# Approximate values from a learned model for possibly hypothetical materials

1. MgSiAs2 in I-42d, Cu on Mg's site: ML-HSE06 (remark: further charges may be stable) transition level above valence band (0/-1) 0.4 eV